Machine-learning estimates, not calculations

Formula; Space group; Case; Theory; Remark; Result
monoclinic HfO2; P21/c; As on O's site next to Zr on Hf's site; surrogate HSE06; -; binding energy of the complex ((As_O–Zr_Hf)⁺ formed from As_O⁺ + Zr_Hf⁰, positive if bound) 0.11 eV
tetragonal ZrO₂; -; antimony hopping between interstitial positions, 5+ charge state; ML-r2SCAN; -; migration barrier 2.91 eV
theta-Al₂O₃; -; complex of an iron-on-aluminum substitution and a nitrogen-on-oxygen substitution (Fe_Al–N_O); ML-estimated HSE06; shallow levels aren't counted; charge-state transition level (2+/+) under the CBM 5.98 eV